| formula | symmetry | case | method | remark | result |
|---|---|---|---|---|---|
| KSb<sub>0.5</sub>Ta<sub>0.5</sub>O<sub>3</sub>/LaSc<sub>0.75</sub>Ga<sub>0.25</sub>O<sub>3</sub>, coherently strained to (001)-oriented BaHf<sub>0.25</sub>Ge<sub>0.75</sub>O<sub>3</sub> | - | - | an ML model of a dielectric-dependent hybrid with spin–orbit coupling | this method failed a lab check | VBO (first layer relative to the second layer) -0.48 eV |
| Sr<sub>3</sub>TaAlPdO<sub>9</sub> | No. 14 | 300 K | ML-r2SCAN meta-GGA | - | lattice thermal conductivity κ<sub>l</sub> in the absence of isotopic disorder 3.4 W/m·K |
| amorphous Ge<sub>0.17</sub>Si<sub>0.43</sub>Te<sub>0.4</sub> | - | - | ML-r2SCAN+rVV10 | a learned potential made the glass | formation energy 0.09 eV per atom |
| RbCoNb3Cl9 | Cc | - | ML-r2SCAN meta-GGA | - | m<sub>e</sub>* 24.0 m0 |
| TaNbVO<sub>6</sub>(0001) slab | No. 163 | - | ML-r2SCAN+U | - | valence band maximum below the vacuum level 4.41 eV |
| ordered Mg<sub>0.25</sub>Hg<sub>0.75</sub>As<sub>4</sub> | No. 4 | 300 K | ML-r2SCAN meta-GGA | - | lattice thermal conductivity κ<sub>l</sub> in the absence of isotopic disorder 0.45 W/m·K |
| Ir in the Ru matrix (T = 600 K) | - | - | ML-r2SCAN meta-GGA | - | Gibbs energy of GB segregation -0.16 eV |
| Sc<sub>5</sub>Bi<sub>4</sub>Te | No. 166 | Bi and Sc on each other's sites, charge: 0 | ML-r2SCAN meta-GGA | - | ΔE for site exchange of a nearby atom pair 5.01 eV |
| amorphous Al<sub>0.47</sub>Te<sub>0.18</sub>Se<sub>0.35</sub> | - | - | ML-r2SCAN+rVV10 | a learned potential made the glass | mass density (ρ) 4.05 g/cm³ |
| Cd<sub>0.8125</sub>Mg<sub>0.1875</sub>S<sub>0.0625</sub>Te<sub>0.9375</sub>/CdTe<sub>0.9375</sub>Se<sub>0.0625</sub>, coherently strained to (001)-oriented CdTe | - | - | ML-HSE06 with spin–orbit coupling | this method failed a lab check | VBO (first layer relative to the second layer) -0.11 eV |
| Zr<sub>5</sub>Bi<sub>3</sub>S(11-22) slab | No. 193 | - | ML-DFT (PBEsol) | - | specific surface energy 1.06 J/m² |
| La<sub>2</sub>PNSe<sub>4</sub> | No. 4 | - | ML-r2SCAN+rVV10 | - | bulk modulus 46.3 GPa |
| La3Ti4InGa2Ge5 | P21/m | neutral In vacancy, In-rich | ML-r2SCAN meta-GGA | - | formation energy E<sub>f</sub> 1.37 eV |
| a-La<sub>0.7</sub>Nd<sub>0.3</sub>O<sub>1.29</sub>N<sub>0.14</sub> deposited on GaN | - | - | ML-r2SCAN with hybrid band edges | a learned potential made the glass; this method failed a lab check; 4f levels left out | conduction band discontinuity (barrier for electrons) 1.14 eV |
| Ca<sub>2</sub>LuWO<sub>6</sub> | No. 12 | - | ML-r2SCAN+U | without LO-TO splitting | highest Γ-point phonon frequency 811 cm^-1 |
| Ca<sub>3</sub>Te<sub>2</sub>O<sub>9</sub> | No. 167 | - | ML-r2SCAN+rVV10 | - | bulk modulus 94 GPa |
| La10Zn3Ge3 | I-4c2 | (001) surface | ML-DFT (PBEsol) | - | specific surface energy 0.88 J/m² |
| Zn<sub>0.25</sub>Cd<sub>0.75</sub>S<sub>0.5</sub>Se<sub>0.5</sub>/Al<sub>0.0625</sub>In<sub>0.9375</sub>P, coherently strained to (001)-oriented InP | - | - | ML-HSE06 with spin–orbit coupling | this method failed a lab check | VBO (first layer relative to the second layer) -0.56 eV |
| Mg<sub>2</sub>Si<sub>4</sub>Ag<sub>9</sub>As<sub>3</sub>Se<sub>19</sub> | No. 12 | - | ML-r2SCAN+rVV10 | - | bulk modulus 42.6 GPa |
| La<sub>4</sub>AlGe<sub>3</sub> | No. 25 | - | ML-r2SCAN meta-GGA | - | ΔE<sub>f</sub> -0.84 eV per atom |
| Mg<sub>3</sub>CrO<sub>4</sub>(SO<sub>4</sub>)<sub>2</sub> | No. 9 | - | ML-HSE06 hybrid DFT | - | predicted E<sub>g</sub> 4.16 eV |
| amorphous SiMgO<sub>x</sub>N<sub>y</sub> (Si:Mg = 51:49, O:N = 62:38) | - | - | ML-HSE06 hybrid DFT | a learned potential made the glass | predicted energy gap including band tails 4.05 eV |
| Zn(NH3)CO3 | Pna21 | Pt on Zn's site, in the growth that favours it most | ML-r2SCAN with HSE06 band edges | further charges may be stable | defect formation energy at mid-gap 2.97 eV |
| PdSi on AlSb(001) | - | - | ML-r2SCAN meta-GGA | - | interface energy per unit area 0.43 J/m² |
| Ni<sub>2</sub>In<sub>3</sub>/6H-SiC(0001) interface | - | - | ML-r2SCAN meta-GGA | - | interface energy per unit area 1.73 J/m² |
| amorphous Zr81Pb19 oxide | - | - | ML-r2SCAN+rVV10 | a learned potential made the glass | modulus of elasticity in tension 105 GPa |
| SnSe<sub>2</sub>(01-15) slab | No. 166 | - | ML-r2SCAN meta-GGA | - | valence band maximum below the vacuum level 5.94 eV |
| Sc<sub>4</sub>Zn<sub>3</sub>Ag<sub>3</sub>Mo<sub>2</sub> | No. 62 | - | ML-DFT (PBEsol) | - | modulus of rigidity (G) 40.0 GPa |
| amorphous MgScO<sub>x</sub>N<sub>y</sub> (Mg:Sc = 50:50, O:N = 42:58) | - | - | ML-r2SCAN+rVV10 | a learned potential made the glass | mass density (ρ) 3.34 g/cm³ |
| Pd6GaTe | P4/mmm | neutral Te vacancy, Te-rich | ML-r2SCAN meta-GGA | - | formation energy E<sub>f</sub> 1.66 eV |
| Sr<sub>2</sub>ZnSiS<sub>5</sub>(010) slab | No. 61 | from the bulk band edges | ML-r2SCAN+rVV10 | - | valence band maximum below the vacuum level 4.71 eV |
| Ca<sub>12</sub>YTa<sub>7</sub>O<sub>32</sub> | No. 1 | - | ML-G0W0 with spin-orbit coupling | - | predicted E<sub>g</sub> 5.73 eV |